Approximate values from a learned model for real and hypothetical materials.

Compound; Theory; Remark; Electron barrier from the first layer into the second layer [eV]
InAs0.5625P0.4375/Hg0.3125Zn0.6875Se interface, coherently strained to (110)-oriented InP; ML-HSE06 + SOC; this method failed a lab check; -0.14
InAs0.4375P0.5625/Cd0.375Mg0.625S0.4375Se0.5625 interface, coherently strained to (001)-oriented InP; ML-HSE06 + SOC; this method failed a lab check; 0.55
Zn0.5Cd0.5S/Ge interface, coherently strained to (001)-oriented GaAs; ML-HSE06 + SOC; this method failed a lab check; 0.20
Al0.75Ga0.25As0.8125Sb0.1875/GaSb interface, coherently strained to (110)-oriented InP; ML-HSE06 + SOC; this method failed a lab check; -0.07
InN/Al0.6875Ga0.3125N interface, coherently strained to (0001)-oriented GaN; ML-HSE06 + SOC; this method failed a lab check; 1.72
Si0.21875Ge0.78125/Si0.3125Ge0.6875 interface, coherently strained to (001)-oriented Al0.125Ga0.875P; ML-HSE06 + SOC; this method failed a lab check; -0.06
GaP/Zn0.875Mg0.125S0.0625Se0.9375 interface, coherently strained to (001)-oriented GaAs; ML-HSE06 + SOC; this method failed a lab check; 0.07
In0.6875Ga0.3125As0.5625P0.4375/Hg0.125Zn0.875Se interface, coherently strained to (110)-oriented Ge; ML-HSE06 + SOC; this method failed a lab check; 0.11
Al0.3125Ga0.6875P/Al0.75Ga0.25As interface, coherently strained to (001)-oriented GaAs; ML-HSE06 + SOC; this method failed a lab check; 0.28
Si0.09375Sn0.90625/GaAs interface, coherently strained to (001)-oriented Si; ML-HSE06 + SOC; this method failed a lab check; 0.23
In0.5625Al0.125Ga0.3125As/InAs0.375P0.625 on InP(001); ML-HSE06 + SOC; this method failed a lab check; 0.03
Al0.25Ga0.75Sb/GaSb interface, coherently strained to (001)-oriented AlAs0.375Sb0.625; ML-HSE06 + SOC; this method failed a lab check; -0.12
In0.125Al0.875As/In0.375Al0.4375Ga0.1875P interface, coherently strained to (001)-oriented InP; ML-HSE06 + SOC; this method failed a lab check; -0.14
GaAs0.9375P0.0625/Al0.125Ga0.875As on AlAs0.875Sb0.125(001); ML-HSE06 + SOC; this method failed a lab check; 0.05
Al0.375Ga0.625As/Al0.75Ga0.25As0.625P0.375 interface, coherently strained to (001)-oriented GaAs; ML-HSE06 + SOC; this method failed a lab check; -0.26
Hg0.6875Cd0.3125Te/InSb interface, coherently strained to (001)-oriented CdTe; ML-HSE06 + SOC; this method failed a lab check; 0.29